Estimates, from a fitted model

Columns: ML-estimated band gap [eV]; ML-estimated ion-clamped dielectric constant
AlSb0.6P0.4 is 1.72 9
AsCs2NaS4 is 2.91 3.6
SnS0.2Se0.8 is 0.90 16
AlP2S6Tl is 2.92 5.3
DyLaO3 is 5.45 4.2
Mg9Eu3Sn2Se19 is 1.47 6.5
tetragonal Rb0.2K1.8PtI6 (No. 128) is 1.36 5.3
Cu3NbSSe3 is 2.18 6.3
GeHSrY is 0.72 11
I4/mmm C2ZnO2 is 3.87 3.2
trigonal Ba0.8Ca0.2Cd2P2 (No. 164) is 1.36 11
KV0.06Au0.94I3 is 1.14 8
Zn0.57Mg0.43WO4 is 3.98 4.3
Bi1.99Cu0.01S3 is 1.23 13
Na2MnGe2S6 is 2.44 4.6
Cd3Hg1.94Mg0.06Te4Se is 0.65 9
Ca0.88Cr0.12MoO4 is 3.35 3.8
Cs2I6Zr is 2.30 4.1
As6CsSb is 1.03 10
LiSe2Y is 2.86 5.7
triclinic H4C3AgN3O4 (No. 2) is 3.79 3.0
Li0.05Cu0.95HgSTe is 0.65 12
Cu0.12Sb1.88S3 is 1.43 12
MgSb3I9Cl2 is 2.17 5.8
MoS1.9Se0.1 is 1.83 13
As4Eu3Ho2S16 is 1.67 6.5
CuGa0.25Mg0.75O2 is 1.85 5.2
Sn0.3Sb5.7Pb6S17 is 1.38 11
Sr0.44Ba0.56Si2 is 1.20 12
C2/m Cs0.9Rb0.1Li3Se2 is 3.43 3.9
GaNaS2 is 3.55 4.2
Cd3Cu5Mn9O26 is 1.25 7.1